Compound  Symmetry  Case  Theory  Remark  Result
Cl6 Tl2 W1  P4bm  -  ML-HSE06 hybrid DFT  -  ε_∞ 3.97
Ag2 Cu13  C2/m  (11-3) slab  ML-r2SCAN meta-GGA  -  workfunction 4.72 eV
ScAlN2  Pmc21  Mg on Sc's site  ML-DD-RSH-CAM  further charges may be stable  ε(0/-) − E_v 0.89 eV
Cu1 Hf1 Mg1  P-62m  (11-21) slab  ML-RPBE  -  energy of oxygen adsorption with the revised Perdew–Burke–Ernzerhof (RPBE) functional -2.87 eV
PtRe on amorphous ZrO2 with 2 O/nm² between them  -  -  ML-r2SCAN meta-GGA  a learned potential made the glass; this method failed a lab check  WF_eff 4.77 eV
SnSiS4  I-4  (100) surface  ML-r²SCAN+rVV10  -  E_vac − E_VBM 6.44 eV
Al4 B2 Ir6 Ti1  P63/mmc  boron vacancy migration, path: the easiest  ML-r²SCAN on a learned potential's paths  -  migration energy 2.25 eV
Ba0.5Sr0.5Zr0.25Hf0.75O3/lead hafnate heterojunction (substrate: Ba0.5Sr0.5HfO3(001))  -  -  an ML model of a dielectric-dependent hybrid with spin–orbit coupling  this method failed a lab check  hole barrier from the first layer into the second layer -1.16 eV
orthorhombic SrHfO3  Pnma  Mn_{Hf}  ML-HSE06 hybrid DFT  further charges may be stable  ε(0/-) − E_v 2.20 eV
Al1 Gd1 O3  Pnma  gadolinium vacancy migration, ion charge: 3, path: the easiest  ML-HSE06 on a learned potential's paths  -  migration energy 4.38 eV
H in Mo at 450 K  -  -  ML-r2SCAN meta-GGA  -  free energy of grain boundary segregation -0.91 eV
Cu1 Ga1 Ni1 O5 Sc1  P-3m1  -  ML-HSE06+D3  -  estimated E_g 1.77 eV